Compound	Space group	System	Functional	Remark	Result
AlₓGa₁₋ₓSb (x = 0.25)–AlSb heterointerface, strained to CdTe (001)	-	-	ML-HSE06 + spin-orbit coupling	this method failed a lab check	barrier height for electrons going from Al₀.₂₅Ga₀.₇₅Sb to AlSb 0.46 eV
P63/mmc Nb4AlC3(0001) on Fdd2 TiP2S6(110)	-	-	ML-r2SCAN+rVV10 with HSE06 band edges	this method failed a lab check	electron Schottky barrier 0.68 eV
SrTiV₂O₈	P1̄	-	ML-HSE06	-	electronic contribution to the dielectric constant 4.07
amorphous Ge53Sc20Y18Ti9 oxide	-	-	ML-r2SCAN	a learned potential made the glass	predicted band gap (tail states included) 3.63 eV
BeHgS₂	I4̄2d	-	ML-r2SCAN	-	average lattice thermal conductivity κL at 300 K without isotope scattering (Boltzmann transport equation, r2SCAN) 1.86 W/(m·K)
lanthanum oxytelluride (La₂O₂Te)	I4/mmm	F-for-O substitution (F_O), growth conditions giving the lowest defect formation energy	ML-r2SCAN with HSE06 band edges	further charges may be stable	defect formation energy E^f for a mid-gap Fermi level -0.76 eV
KTmCdTe3	Cmcm	K on Cd's site	ML-HSE06	further charges may be stable; 4f levels left out	E(+1/0) - E_VBM 0.22 eV
Rb₂TaSb₄O₁₂	I4̄	-	ML-HSE06	-	predicted electronic band gap 0.00 eV
Zn₂CrTa₂O₈	R3̄m	-	ML-r2SCAN+U	-	me* 2.24 m_0
CdS0.125Se0.875/In0.8125Al0.125Ga0.0625As0.75Sb0.25 on ZnTe(001)	-	-	ML-HSE06 + spin-orbit coupling	this method failed a lab check	barrier height for holes going from CdS₀.₁₂₅Se₀.₈₇₅ to In₀.₈₁₂₅Al₀.₁₂₅Ga₀.₀₆₂₅As₀.₇₅Sb₀.₂₅ -1.05 eV
1L phosphorene/Cu(100) interface	-	-	ML-r2SCAN+rVV10	-	Wad (unrelaxed) 1.61 J/m^2
interface between Ti₅Sn₃ and H-terminated diamond(100)	-	-	ML-r2SCAN	-	interfacial energy per unit area (γ_int) 1.36 J/m^2
Sn	Fd-3m	dilute Al solute	ML-r2SCAN	-	enthalpy of solution from the pure element 0.39 eV
R-3m CdCl2(0001) on Pnma LaFeO3(100)	-	-	ML-r2SCAN+rVV10 with HSE06 band edges	-	barrier height for holes going from CdCl₂ to LaFeO₃ -2.41 eV
interface between Ni₂Ge and AlN(0001̄)	-	-	ML-r2SCAN	-	interfacial energy per unit area (γ_int) 2.18 J/m^2
CdSe₁₋ₓTeₓ (x = 0.125)–InₓGa₁₋ₓAs (x = 0.75) heterointerface, strained to CdSe₀.₈₁₂₅Te₀.₁₈₇₅ (110)	-	-	ML-HSE06 + spin-orbit coupling	this method failed a lab check	barrier height for electrons going from CdSe₀.₈₇₅Te₀.₁₂₅ to In₀.₇₅Ga₀.₂₅As -0.53 eV